Approximate values from a learned model (not simulated directly)

ML-r2SCAN+U run on MgCoSi₂O₆ [No. 15] finished: hole mass = 16 m_e
ML-r2SCAN+rVV10 run on ordered In₀.₅Ga₀.₅BiTe₂.₂₅Se₀.₇₅ [No. 165] finished: hole mass = 0.6 m_e
ML-r2SCAN+rVV10 run on Sr₅GeAs₄S₁₂ [No. 33] finished: hole mass = 3.0 m_e
ML-r2SCAN+rVV10 run on PoCl₃F [No. 12] finished: hole mass = 2.5 m_e
ML-r2SCAN+rVV10 run on C4H17Br2O12B3Zn2 [Pc] finished: hole mass = 13 m_e
ML-HSE06 with spin-orbit coupling where it matters, averaged at 300 K, over all directions run on Al₇Cd₄Ga₂SbTe₁₉ [No. 166] finished: mean hole mass in HSE06 = 1.0 mₑ
ML-r2SCAN+rVV10 run on RaInO₂(NO₃) [No. 44] finished: hole mass = 2.5 m_e
ML-r2SCAN+rVV10, averaged at 300 K run on FeAuW₂O₈ [No. 12] finished: mean hole mass = 6 mₑ
ML-r2SCAN meta-GGA run on CuAsF₇ [No. 74] finished: hole mass = 15 m_e
ML-r2SCAN+U run on BiMnSeO6 [P42nm] finished: hole mass = 1.9 m_e
ML-r2SCAN+rVV10 run on GeSb₂O₅ [No. 1] finished: hole mass = 2.5 m_e
ML-r2SCAN+U run on Ba5Mg3Ni2W2O16 [P3m1] finished: hole mass = 5 m_e
ML-r2SCAN, without spin-orbit coupling, averaged at 300 K, over all directions run on SrSeO₄ [No. 62] finished: mean hole mass = 5 mₑ
ML-r2SCAN+U run on BaCaCrF₇ [No. 14] finished: hole mass = 45 m_e
ML-HSE06 with spin-orbit coupling where it matters, averaged at 300 K, over all directions run on ordered Tl₂Hg₀.₅Zn₀.₅SnS₄ [No. 111] finished: mean hole mass in HSE06 = 0.7 mₑ
ML-r2SCAN+rVV10 run on C₆H₆N₁₀O₁₀ [No. 14] finished: hole mass = 11 m_e
ML-r2SCAN meta-GGA run on Sc₃PO₄ [No. 173] finished: hole mass = 0.8 m_e
ML-r2SCAN+U+rVV10 run on CrTi₂F₆ [No. 12] finished: hole mass = 9 m_e
ML-r2SCAN+rVV10 run on Cr₂FeS₃ [No. 11] finished: hole mass = 2.4 m_e
ML-r2SCAN meta-GGA run on YIO₄ [No. 88] finished: hole mass = 3.2 m_e
ML-r2SCAN+U run on Cs₂Cu₂NiF₆ [No. 12] finished: hole mass = 16 m_e
ML-r2SCAN meta-GGA run on CsLi2Zr2TlF12 [P-4m2] finished: hole mass = 5 m_e
ML-r2SCAN+rVV10 run on UTe2I2 [C2/m] finished: hole mass = 5 m_e
ML-r2SCAN+U+rVV10 run on Cs₆Zr₂MoI₆Cl₁₂ [No. 139] finished: hole mass = 3.1 m_e